To the reader: each result here is what a machine-learned model estimates the named functional would give, not a calculation or measurement. Some random noise has been added.

The relaxed separation work that ML-estimated DFT-r2SCAN assigns to wurtzite-type BeO(10-10) covered first with an amount of P equivalent to 0.55 ML and then with Pd(111) (remark: not checked against measurements) is 0.1 J/m2.
Next is a film of Sb(0001) on Co2Si-type Ni2Si(100) with 3.9 atoms of H per square nanometre at the interface (remark: this method has passed no lab check, and failed one on pairs that react), where ML-estimated r2SCAN+rVV10 puts the interfacial work of separation (both surfaces relaxed, impurity retained by the one that binds it more strongly) at 1.31 J/m2.
Using ML-estimated DFT-HSE06, we find that the overall binding energy for a vacancy decorated with three Zn on adjacent substitutional sites in α-germanium (remark: all defects neutral) is 2.8 eV.
With ML-estimated DFT-HSE06, the binding energy of the complex (positive means attraction) for neutral pair from neutral constituents for interstitial Au next to interstitial vanadium in zinc-blende GaAs (F-43m) is 1.3 eV.
For Sc on Si's site next to Y on Si's site in zinc-blende SiGe (F-43m, an ordered alloy), the binding energy for neutral pair from neutral constituents (energy released on pairing) at the ML-estimated DFT-HSE06 level of theory is about 1.38 eV.
